Machine-learning estimates, not calculations

Compound; Space group; System; Method; Remark; Result
wurtzite GaN; P63mc; manganese replacing a gallium atom paired with a Nb_Ga substitution; surrogate HSE06; shallow levels aren't counted; +2/+1 level, VBM-referenced 0.71 eV
wurtzite AlN; -; As on Al's site next to interstitial Fe; ML-predicted HSE06; shallow levels aren't counted; ε(+3/+2) above the valence band maximum 1.78 eV
4H-SiC; -; Si_C-Co_i pair; estimated HSE06; -; complex binding energy with E_F at the valence band's top 0.71 eV
m-ZrO2; -; substitutional Cd on the Zr site adjacent to La at a site normally held by Zr; ML-estimated HSE06; -; pair binding energy at total charge 0 1.04 eV
HfO2; Pca21; Ti migration by the interstitial mechanism, polar orthorhombic, charge 0; ML-predicted r2SCAN; -; hopping barrier for long-range diffusion 2.28 eV
h-BN; P63/mmc; iron interstitial beside manganese substituting for boron; ML-estimated HSE06; shallow levels aren't counted; transition level above valence band (0/-1) 4.73 eV
SiGe, ordered as zinc blende (the real alloy is random); -; nearest-neighbor pair of a manganese atom at an interstitial site and bismuth replacing a silicon atom; estimated HSE06; shallow levels aren't counted; thermodynamic +2/+1 level above the valence band 0.48 eV
rutile GeO2; P42/mnm; Cl on O's site next to Te on O's site; ML-predicted HSE06; -; equilibrium binding energy at mid-gap 0.3 eV
α-Al2O3; -; Be on Al's site next to interstitial N; ML-estimated HSE06; -; pair binding energy (Be_Al(0) + N_i(+2) → Be_Al–N_i(+2)) 2.18 eV
rutile TiO2; -; Al_Ti-In_Ti complex; ML-predicted HSE06; shallow levels aren't counted; +1/0 level relative to the VBM 0.37 eV
hexagonal La2O3; -; Si occupying one La site and one Ta atom in place of a host La atom on neighbouring sites; ML-predicted HSE06; shallow levels aren't counted; thermodynamic -1/-3 level above the valence band 5.08 eV
beta-Si3N4; P63/m; As on N's site next to O on N's site; ML-estimated HSE06; shallow levels aren't counted; depth of the +1/-1 level below the CBM 2.08 eV
diamond cubic Si; Fd-3m; interstitial H next to interstitial vanadium (V, which isn't a vacancy); surrogate HSE06; -; pairing energy (neutral pair from neutral constituents, positive = bound) 2.19 eV
bixbyite In2O3; -; P on interstitial sites carrying total charge +3; ML-HSE06; -; hopping barrier for long-range diffusion 1.67 eV
α-quartz SiO2; -; Sb at a Si site next to interstitial K; estimated HSE06; -; binding energy when E_F lies at mid-gap -0.04 eV
HfZrO4; Pc; Li on Zr's site next to Li on Zr's site, an ordered alloy; estimated HSE06; -; binding energy (positive if they attract) (between neutral defects) 1.6 eV